# Output of a DFT surrogate for real and hypothetical materials

We ran ML-PBEsol+U on triclinic SrTcIrO5 (P-1) and found that its refractive index is 3.31.
When tetragonal BBi3O6 (P42/nmc) is calculated with ML-HSE06, of the electrons alone, at long wavelengths, the refractive index is 2.31.
When Ba2CaWO6 (Fm-3m) is calculated with ML-HSE06 hybrid DFT, the refractive index is 1.99.
When tetragonal AcAmI2O2 (P4/nmm) is calculated with ML-HSE06 hybrid DFT, the refractive index is 2.14.